# Values estimated by a neural network for possibly hypothetical materials

When Pd₃CoO₈ (R3̄m) (at 300 K) is calculated with ML-r2SCAN+rVV10, the κ-weighted median phonon speed is 4.10 km/s.
We ran ML-r2SCAN on Ba₄As₂S (I4̄2d) (at 300 K) and found that its κ-weighted median phonon speed is 1.70 km/s.
We ran ML-r2SCAN on SrInO(AsO4) (C2/c) (at 300 K) and found that its κ-weighted median phonon speed is 2.59 km/s.
When Al₃Zr₄YF₂₈ (P2₁) (at 300 K) is calculated with ML-r2SCAN, the κ-weighted median phonon speed is 2.41 km/s.
When MgTiTeO6 (P-31c) (at 300 K) is calculated with ML-r2SCAN, the κ-weighted median phonon speed is 3.52 km/s.
We ran ML-r2SCAN on SmLiS₂ (R3̄m) (at 300 K) and found that its κ-weighted median phonon speed is 2.57 km/s.
When IrRuO₃ (R3c) (at 300 K) is calculated with ML-r2SCAN, the κ-weighted median phonon speed is 3.20 km/s.
When SnCuNaSe₃ (Cc) (at 300 K) is calculated with ML-r2SCAN, the κ-weighted median phonon speed is 1.57 km/s.
We ran ML-r2SCAN+rVV10 on ordered CaTe₀.₂Se₀.₈ (P3m1) (at 300 K) and found that its κ-weighted median phonon speed is 1.87 km/s.
When ordered Mg₀.₂₅Hg₀.₂₅Cd₀.₅O (I4̄2m) (at 300 K) is calculated with ML-r2SCAN+rVV10, the κ-weighted median phonon speed is 1.70 km/s.
We ran ML-r2SCAN on ReAl₅NbLi₁₁O₁₈ (R3m) (at 300 K) and found that its κ-weighted median phonon speed is 4.49 km/s.
When SnHf₃O₈ (Cm) (at 300 K) is calculated with ML-r2SCAN+U, the κ-weighted median phonon speed is 2.83 km/s.